Predictions of a model fitted to DFT for possibly hypothetical materials (not first-principles results).

[ML-HSE06 + SOC] Si0.25Ge0.71875Sn0.03125/Si0.8125Ge0.1875 on Si0.15625Ge0.84375(001) (remark: this method failed a lab check): CBO (second layer relative to the first layer) = -0.59 eV
[ML-r2SCAN with HSE06 band edges] NaRhSe2 (P-3m1), Br on Se's site, in the growth that favours it most (remark: further charges may be stable): midgap formation energy = 1.35 eV
[ML-r2SCAN+rVV10] cubic NaBr(110) grown on cubic Cs2GeF6(111) (remark: this method failed a lab check): work of separation (WoS) = 0.24 J m-2
[ML-r2SCAN+rVV10 with HSE06 band edges] Ce(001) on BN(110) (zinc blende structure): n-type barrier height = 2.83 eV
[ML-r2SCAN+rVV10] Sb(0001) in contact with Ti2N(101) (remark: this method failed a lab check): interfacial cleavage energy = 1.94 J m-2
[ML-r²SCAN] Ba2Ge3O8 (P2_1/c, No. 14): hole eff. mass = 15.8 m0
[ML-r2SCAN+rVV10] Be4CdTeSe4 (I-4m2), neutral Te vacancy, Te-rich: defect formation enthalpy ΔHf = 2.34 eV
[ML-r²SCAN] Ca2AlWO6 (C2/m) (remark: without LO-TO splitting): highest optical phonon frequency at Γ = 851 cm-1